Estimated by a model fitted to DFT

- monoclinic HfO2 [P21/c], F on O's site next to interstitial Mn: ML-estimated HSE06 binding energy (positive if they attract) (F_O(+1) + Mn_i(+4) → F_O–Mn_i(+5)) -0.82 eV